Surrogate-model predictions

monoclinic HfO2, complex of F in place of one O atom and K substituting for Hf by ML-estimated HSE06 (remark: shallow levels aren't counted) -> E(+2/+1) − E_VBM 0.61 eV
3C-SiC, P on Si's site next to a vacancy of Si by surrogate HSE06 (remark: shallow levels aren't counted) -> ε(0/-1) − E_V 1.93 eV
α-Al2O3, P substituting for O with Ca substituting for Al as its nearest neighbour by estimated HSE06 (remark: shallow levels aren't counted) -> +2/0 thermodynamic level (from VBM) 2.73 eV
HfZrO4 (Pc), single Ge atom replacing Zr and Be occupying one Zr site side by side, an ordered alloy by ML-estimated HSE06 (remark: shallow levels aren't counted) -> E(+1/0) − E_VBM 0.88 eV